Surrogate-model predictions

With estimated r²SCAN+rVV10, we obtain for a cubic V3Ge(100)/tetragonal TiGa3(112) junction a work of separation of 3.17 J/m².
With estimated r²SCAN+rVV10, we obtain for a tungsten(100) (Im-3m)/hexagonal tantalum disilicide (0001) junction a work of separation of 5.18 J/m².
With estimated r²SCAN+rVV10, we obtain for a tetragonal NbRu(111)/tetragonal zirconium trialuminide (101) junction a work of separation of 4.41 J/m².
With estimated r²SCAN+rVV10, we obtain for a cubic ErAuSn(110)/orthorhombic scandium(III) telluride (001) junction a work of separation of 1.32 J/m².
With estimated r²SCAN+rVV10, we obtain for Fddd InOF(101) on F-43m InAs(110) a work of separation of 0.88 J/m².
Calculations on a tetragonal zirconium monosulfide (001)/trigonal ditantalum nitride (11-2-1) junction with estimated r²SCAN+rVV10 yield a work of separation of 1.76 J/m².
With estimated r²SCAN+rVV10, we obtain for a cubic iridium triantimonide (110)/rhombohedral KErTe2(10-14) junction a work of separation of 0.76 J/m².
With estimated r²SCAN+rVV10, we obtain for a cubic tin telluride (110)/tetragonal copper aluminum disulfide (110) junction a work of separation of 0.4 J/m².